Surrogate-model predictions (not simulated directly):

ML-r2SCAN gives intermetallic TaCoVIr [Pmmm] a hydrostatic bulk modulus of 241 GPa.
ML-r2SCAN+U gives Ba3Cr2O7 [P-1] an elastic constant (C33) of 197 GPa.
ML-r2SCAN gives Sr2InTaO6 (strontium indium tantalum oxide) [Fm-3m] a cohesive energy of 6.06 eV/atom.
ML-r2SCAN with HSE06 band edges predicts that the point defect Sn_O in ZrSiO4 [I4_1/a] (in the growth that favours it most) (remark: further charges may be stable) has a formation energy with Fermi level at valence band top (charge +2) of -1.12 eV.